Learned estimates of DFT results for real and hypothetical materials.

crystal	symmetry	theory	result
(11-20) SnGa surface	P63/mmc, no. 194	ML-r2SCAN meta-GGA	H adsorption energy (r2SCAN) 0.14 eV
(110) Pd2AgZr surface	Fm-3m, no. 225	an ML model of the study of adsorption in HSE06+D4 (starting from r2SCAN's structures)	E_ads of NH3 (HSE06+D4) -1.23 eV
(021) LaCoSb surface	Cmcm, no. 63	ML-r2SCAN meta-GGA	ΔE_ads(CH3) at the r²SCAN level 0.23 eV
(011) Sc2CuSi surface	Pmc21, no. 26	an ML model of the study of adsorption in HSE06+D4 (starting from r2SCAN+rVV10's structures)	ΔE_O* (HSE06+D4) -3.00 eV